## orthorhombic Ca3Fe4O9 in Cmm2, Ca–Fe antisite pair, charge: 0
ML-r2SCAN results
total energy change on exchanging the positions of two nearby atoms: 2.0 eV

## BaGe2Se5 in Fd-3m, Ba and Ge on each other's sites, charge: 0
ML-r2SCAN+rVV10 results
total energy change on exchanging the positions of two nearby atoms: 3.6 eV

## FeGe7Bi16O32 in P-4m2, Bi and Ge on each other's sites, charge: 0
ML-r2SCAN+rVV10 results
total energy change on exchanging the positions of two nearby atoms: 1.4 eV

## triclinic ordered SnSe0.25Te0.75 in P-1, Te–Se antisite pair, charge: 0
ML-r2SCAN+rVV10 results
total energy change on exchanging the positions of two nearby atoms: 0.0 eV

## orthorhombic Ga3SiPd5Pb in Pbca, Pd–Si antisite pair, charge: 0
ML-r2SCAN results
total energy change on exchanging the positions of two nearby atoms: 1.6 eV

## Pt2AgCd in R-3m, Pt and Cd on each other's sites, charge: 0
ML-r2SCAN results
total energy change on exchanging the positions of two nearby atoms: 0.6 eV

## rhombohedral BiZnPO in R-3m, Bi–Zn antisite pair, charge: 0
ML-r2SCAN results
total energy change on exchanging the positions of two nearby atoms: 1.6 eV

## InIrGe2 in I41/a, Ge and Ir on each other's sites, charge: 0
ML-r2SCAN results
total energy change on exchanging the positions of two nearby atoms: 2.0 eV

## tetragonal SrGa2Sb2 in I4/mmm, Ga–Sb antisite pair, charge: 0
ML-r2SCAN results
total energy change on exchanging the positions of two nearby atoms: 1.0 eV

## Mn3CoN in Pm-3m, Mn and Co on each other's sites, charge: 0
ML-r2SCAN results
total energy change on exchanging the positions of two nearby atoms: 0.9 eV

## tetragonal CaRu2Ge2 in I4/mmm, Ge–Ru antisite pair, charge: 0
ML-r2SCAN results
total energy change on exchanging the positions of two nearby atoms: 3.1 eV

## KBa5Sr2AcSe4S5 in P2, Sr and K on each other's sites, charge: 0
ML-r2SCAN+rVV10 results
total energy change on exchanging the positions of two nearby atoms: -0.1 eV

## cubic Mn3ZnN in Pm-3m, Mn–Zn antisite pair, charge: 0
ML-r2SCAN results
total energy change on exchanging the positions of two nearby atoms: 1.7 eV

## BaSc2RuGe in P4/nmm, Ba and Ru on each other's sites, charge: 0
ML-r2SCAN results
total energy change on exchanging the positions of two nearby atoms: 4.3 eV

## K3Ni2SbO6 in C2/m, Ni and K on each other's sites, charge: 0
ML-r2SCAN results
total energy change on exchanging the positions of two nearby atoms: 2.8 eV

## monoclinic NiAg3Mg4 in P2_1/m, Ni–Ag antisite pair, charge: 0
ML-r2SCAN results
total energy change on exchanging the positions of two nearby atoms: 0.0 eV